ML estimates for possibly hypothetical materials (not simulated directly):

According to ML-r²SCAN, AsGaIn₄S₁₈Sc₆ (P-1, No. 2) has an estimated electronic band gap of 1.56 eV.
At the ML-r²SCAN level, amorphous Si65Co35 oxynitride with 19% N (remark: a learned potential made the glass) shows an ε(0) of 6.68.